Calculated results with some random noise added

Compound	Symmetry	System	Method	Remark	Result
α-quartz GeO2	P3121	H_i defect immediately neighbouring Si at a site normally held by Ge	approximate HSE06	-	binding energy evaluated at mid-gap 0.56 eV
cubic ZnTe	-	first-neighbour pair formed by a single Zn vacancy and the H_i defect	approximate HSE06	-	defect-pair binding energy for v_Zn(-2) + H_i(+1) → v_Zn–H_i(-1) 1.47 eV
2H-WS2	P63/mmc	empty W lattice site as a nearest neighbour of Cl substituting for S	approximate HSE06	-	binding energy of the neutral pair 2.72 eV
monoclinic ZrO2	-	Ga_Zr-Ge_Zr pair	approximate HSE06	the host may rearrange around Ga_Zr–Ge_Zr(+2); the host may rearrange around Ga_Zr(+1)	binding energy (positive if they attract) (Ga_Zr(+1) + Ge_Zr(+1) → Ga_Zr–Ge_Zr(+2)) 0.56 eV
cubic diamond (C)	-	substitutional Be on the C site with a single Be atom replacing C as its nearest neighbour	approximate HSE06	-	binding energy for Be_C(-1) + Be_C(0) → Be_C–Be_C(-1) 3.34 eV
4H-SiC	-	oxygen substituting for carbon next to titanium substituting for silicon	approximate HSE06	-	binding energy of the complex formed via O_C(+2) + Ti_Si(0) → O_C–Ti_Si(+2) 1.18 eV
cubic BN	-	nearest-neighbor pair of the B vacancy and C at a B site	approximate HSE06	-	binding energy (positive if they attract) (between neutral defects) 4.13 eV
hafnon (HfSiO4)	-	nearest-neighbor pair of titanium substituting for hafnium and a nitrogen atom occupying an oxygen site	approximate HSE06	N_O–Ti_Hf(+5) may not be converged; the host may rearrange around N_O–Ti_Hf(+5); N_O(+5) may not be converged; the host may rearrange around N_O(+5)	binding energy for E_F pinned at the valence band's top 0.52 eV